Estimated by a model fitted to DFT

## cassiterite (SnO2), Zn_Sn-Mg_Sn pair
ML-estimated DFT-HSE06 results
binding energy E_b (Fermi energy at the valence band edge, > 0 is attractive): 0.89 eV

## diamond cubic Si, Va_Si-Al_Si pair
ML-estimated DFT-HSE06 results
binding energy E_b (Fermi energy at the conduction band edge, > 0 is attractive): 0.67 eV

## zinc-blende ZnS, F_i-Na_Zn pair
ML-estimated DFT-HSE06 results
binding energy E_b ((Na_Zn-F_i)′′ formed from Na_Zn′ + F_i′, > 0 is attractive): 0 eV

## monoclinic ZrO2, N_i-F_i pair
ML-estimated DFT-HSE06 results
binding energy E_b ((F_i-N_i)′′′ formed from F_i′ + N_i′′, > 0 is attractive): -0.08 eV

## α-GaN, O_i-Va_Ga pair
ML-predicted DFT-HSE06 results
binding energy E_b (neutral defects, > 0 is attractive): 2.42 eV

## monoclinic HfO2 (P21/c), Na_Hf-C_Hf pair
surrogate DFT-HSE06 results
binding energy E_b (neutral defects, > 0 is attractive): 1.86 eV

## C (Fd-3m), Ni_i-Al_C pair
ML-estimated DFT-HSE06 results
binding energy E_b ((Al_C-Ni_i)^× formed from Al_C′ + Ni_i^•, > 0 is attractive): 1.91 eV

## ordered Hf0.5Zr0.5O2 (Pc), Si_Zr-Fe_Zr pair, compositionally ordered alloy
ML-DFT-HSE06 results
binding energy E_b ((Fe_Zr-Si_Zr)^× formed from Fe_Zr^× + Si_Zr^×, > 0 is attractive): 0.37 eV

## zinc-blende GaAs (F-43m), N_As-I_As pair
estimated DFT-HSE06 results
binding energy E_b (neutral defects, > 0 is attractive): 0.36 eV

## α-Al2O3, C_i-Na_Al pair
ML-DFT-HSE06 results
binding energy E_b (Fermi energy at the conduction band edge, > 0 is attractive): -0.97 eV

## ZnTe (F-43m), Ga on Zn's site next to P on Te's site
estimated DFT-HSE06 results
binding energy E_b (neutral defects, > 0 is attractive): 2.88 eV

## BN (F-43m), Fe_i-C_N pair
estimated DFT-HSE06 results
binding energy E_b (Fermi energy at mid-gap, > 0 is attractive): 1.49 eV

## sinoite (Si2N2O), Va_Si-Ca_Si pair
ML-DFT-HSE06 results
binding energy E_b ((Ca_Si-Va_Si)′′′′′ formed from Ca_Si′′ + Va_Si′′′, > 0 is attractive): -1.48 eV

## CuAu-I ordered InGaAs2 (P-4m2), Ca on Ga's site next to Ti on Ga's site, an ordered alloy
surrogate DFT-HSE06 results
binding energy E_b ((Ca_Ga-Ti_Ga)^× formed from Ca_Ga′ + Ti_Ga^•, > 0 is attractive): 0.31 eV

## c-BAs, Ca_B-C_As pair
ML-estimated DFT-HSE06 results
binding energy E_b ((C_As-Ca_B)^× formed from C_As′ + Ca_B^•, > 0 is attractive): 1.53 eV

## 4H-SiC (P63mc), Cl on C's site next to F on C's site
ML-predicted DFT-HSE06 results
binding energy E_b ((Cl_C-F_C)′ formed from Cl_C′ + F_C^×, > 0 is attractive): 1.81 eV